Estimates, from a fitted model

Properties of Cs0.92Na0.08B3O5
ML-estimated energy gap: 6.60 electronvolts